| Formula | Symmetry | System | Functional | Remark | Result |
|---|---|---|---|---|---|
| amorphous Si0.6Nb0.4O2.2/InP stack | - | - | ML-r²SCAN with hybrid band edges | a learned potential made the glass; this method failed a lab check | electron injection barrier 2.00 eV |
| Cd(10-10) contact to single-layer HfS2 | - | - | ML-r²SCAN+rVV10 | - | energy per unit area to separate the interface into unrelaxed slabs 0.45 J m-2 |
| triclinic RuSi4F4 | P1, #1 | - | ML-DFT (r2SCAN) | - | static relative permittivity 9.3 |
| fcc silver | - | isolated Mn solute atom | ML-DFT (r2SCAN) | - | solution energy E_sol (elemental solute reference) 0.21 eV |
| interface between CuAu(101) and Na2O(110) (antifluorite type) | - | - | ML-r²SCAN+rVV10 | this method failed a lab check | W_sep 1.07 J m-2 |
| a-Hf23.3Y8.7Si2.8O65.2 | - | - | ML-r²SCAN with HSE06's shift | a learned potential made the glass; this method failed a lab check | estimated Tauc band gap 5.58 eV |
| Ca2Al2O5 | Pbam | - | ML-r²SCAN+U | - | estimated band-gap energy 4.04 eV |
| triclinic Mg3InBi | P-1, #2 | - | ML-r²SCAN+rVV10 | - | shear modulus μ 12.9 GPa |
| orthorhombic ScGeBi | Cmcm, #63 | (130) facet | ML-DFT (r2SCAN) | - | γ_surf 0.61 J m-2 |
| amorphous Al45Hf28Si27 oxide | - | - | ML-r²SCAN+rVV10 | a learned potential made the glass | density (d) 4.87 g/cm^3 |
| ZrW2 on AlAs(110) | - | - | ML-DFT (r2SCAN) | - | specific interface energy γi 0.74 J m-2 |
| tetragonal ZnAl2Se4(001)/cubic NaCl(100) | - | - | ML-r²SCAN+rVV10 with HSE06 band edges | - | valence band step from NaCl to ZnAl2Se4 2.89 eV |
| La6Al7 | R-3m | - | ML-DFT (r2SCAN) | - | E_f -0.42 eV per atom |
| hexagonal SrGa2 (strontium digallide) | P-6m2, #187 | - | ML-r²SCAN+rVV10 | - | estimated band-gap energy 0.00 eV |
| amorphous Sb11As5Ge4Se80 | - | - | ML-r²SCAN with HSE06's shift | a learned potential made the glass; this method failed a lab check | estimated Tauc band gap 1.39 eV |
| cubic RhAsTe | P2_13, #198 | (100) facet | ML-r²SCAN+D4 | - | IP 4.99 eV |
| RuAl(110) contact to single-layer WS2 | - | - | ML-r²SCAN+rVV10 | - | energy per unit area to separate the interface into unrelaxed slabs 1.36 J m-2 |
| amorphous SiO2/HfO2 with a mixed-oxide dipole layer (50% Ac, 50% Sn) | - | - | ML-DFT (r2SCAN) | a learned potential made the glass; this method failed a lab check; the HfO2 is largely crystalline | ΔVT -0.401 V |
| ZnTe/In0.5625Al0.4375As on GaSb(001) | - | - | ML-HSE06+SOC | this method failed a lab check | valence band step from In0.5625Al0.4375As to ZnTe 0.01 eV |
| rhombohedral SmZnAsO | R-3m, #166 | (10-17) facet, from the bulk band edges | ML-hybrid DFT (HSE06) | 4f levels left out | IP 4.17 eV |
| cubic Au (gold) | Fm-3m, #225 | isolated Ti solute atom | ML-DFT (r2SCAN) | - | solution energy E_sol (elemental solute reference) -1.16 eV |
| cubic CaF2(111)/tetragonal CuInSe2(110) | - | - | ML-r²SCAN+rVV10 with HSE06 band edges | - | valence band step from CuInSe2 to CaF2 -5.04 eV |
| Ti6FeP2 | P-62m | (0001) surface | ML-DFT (r2SCAN) | - | work function 3.33 eV |
| monolayer SnSe on Al(111) | - | - | ML-r²SCAN+rVV10 with HSE06 band edges | this method failed a lab check | barrier height ΦBn 0.62 eV |
| RhBi on F-terminated diamond(110) | - | - | ML-DFT (r2SCAN) | - | specific interface energy γi -4.33 J m-2 |
| tetragonal La3AlN | I-4, #82 | - | ML-r²SCAN+rVV10 | - | Drude plasma frequency 1.97 eV |
| ZrSe2 | P-3m1 | Nb on Zr's site | ML-r²SCAN+rVV10 with HSE06 band edges | further charges may be stable | E(+/0) - E_VBM 0.48 eV |
| rhombohedral Y3FO6 | R-3, #148 | - | ML-DFT (r2SCAN) | - | ion-clamped dielectric constant 3.46 |
| amorphous Ti54Sb46 oxide | - | - | an ML model of a learned potential | - | mass per unit volume 4.42 g/cm^3 |
| orthorhombic Co5Ni10Ir9 | Cmmm, #65 | (001) facet | an ML model of the study of adsorption in HSE06+D4 (starting from r²SCAN's structures) | - | HSE06-D4 Ead of Cl -1.46 eV |
| rhombohedral Sr3N2 (strontium nitride) | R-3c, #167 | - | ML-hybrid DFT (HSE06) | - | estimated band-gap energy 0.97 eV |
| junction between AlxGa1−xAs (x = 0.625) and InP, coherently strained to (110)-oriented GaAs | - | - | ML-HSE06+SOC | this method failed a lab check | valence band step from InP to Al0.625Ga0.375As -0.11 eV |